Neural-network predictions for known or invented materials (not first-principles results):

1. Fm-3m Pd(110) on Fm-3m SrO(100), fit 2: ML-r2SCAN+rVV10 (remark: this method failed a lab check) work of separation 1.35 J/m²
2. Ca$_2$W$_2$Pt (Immm): ML-r2SCAN plasma frequency 4.22 eV
3. Ba$_2$MgF$_7$ (C2/m): ML-HSE06 predicted band gap 1.68 eV
4. YGaSe$_2$ (Pm), calculated at 300 K: ML-r2SCAN+rVV10 isotopically pure lattice thermal conductivity 3.8 W/(m K)
5. NaCuHfSe$_3$ (C2/m): ML-r2SCAN (remark: without LO-TO splitting) highest zone-center phonon 231 cm-1
6. Zr3Mg3Au2Ga (P21): ML-r2SCAN predicted band gap 0.00 eV
7. Ni$_2$CoS$_6$(001) surface (C2/m): ML-r2SCAN+rVV10 work function 5.85 eV
8. InB2N3 (Cmc21): ML-evGW0 predicted band gap 4.12 eV
9. Ca3Si2O7 (P21/c), interstitial F: an ML model of the study of a defect (r2SCAN, against HSE06's band edges) (remark: further charges may be stable) defect's formation energy in mid-gap, under the growth that favours it 0.49 eV
10. MgV$_2$O$_6$(001) covered by SnO$_2$(100), lattice match 2: ML-r2SCAN+rVV10 with HSE06 band edges valence offset (film less substrate) -0.30 eV
11. CsPO$_2$S (P-1): ML-r2SCAN static dielectric constant 5.65
12. Zn$_6$In$_5$Sb$_2$PAu$_6$ (Imma): ML-r2SCAN predicted band gap 0.00 eV
13. Ta₂Se(001) contact to BaSnF₆(101̄0): ML-r2SCAN+rVV10 with HSE06 band edges (remark: this method failed a lab check) electron barrier 0.75 eV
14. Cs$_8$GaHg$_{12}$TeS$_{16}$ (I4/m): ML-r2SCAN+rVV10 predicted band gap 0.00 eV
15. BiAl2SbO8 (Cmmm), at 300 K: ML-r2SCAN isotopically pure lattice thermal conductivity 26.0 W/(m K)
16. Pa$_2$AlTl$_2$VO$_9$ (P6$_3$mc): ML-HSE06 predicted band gap 2.51 eV
17. amorphous SiO$_2$/HfO$_2$ interface modified by an oxide layer of 50 at.% Ac and 50 at.% Nb on a cation basis: ML-r2SCAN (remark: a learned potential made the glass; this method failed a lab check; the HfO2 is largely crystalline) threshold shift -0.388 V
18. Zr$_3$NbNi$_8$(111) surface (P4mm): ML-r2SCAN surface energy 2.23 J/m2
19. amorphous 24.2Al$_2$O$_3$·48.4HfO$_2$·27.3SiO$_2$: ML-r2SCAN+rVV10 (remark: a learned potential made the glass) formation energy -3.35 eV/atom
20. Ca2In3AlO8 (P-1): ML-r2SCAN static dielectric constant 11.1
21. Er$_4$Al$_2$Zn$_{35}$Au$_8$ (Pbam): ML-r2SCAN plasma frequency 3.91 eV
22. BaZrO$_3$/LaSc$_x$In$_{1-x}$O$_3$ (x = 0.5) interface, coherently strained to (001)-oriented Sr$_{0.5}$Pb$_{0.5}$ZrO$_3$: an ML model of a dielectric-dependent hybrid + spin-orbit coupling (remark: this method failed a lab check) electron barrier from the first layer into the second 1.41 eV
23. Ba$_2$SrZr$_3$Ta$_2$P$_4$S$_{24}$ (P-3): ML-r2SCAN (remark: without LO-TO splitting) highest zone-center phonon 599 cm-1
24. La$_2$O$_2$S(0001) with a KYS$_2$(0001) overlayer, lattice match 3: ML-r2SCAN+rVV10 (remark: this method failed a lab check) work of separation 0.27 J/m²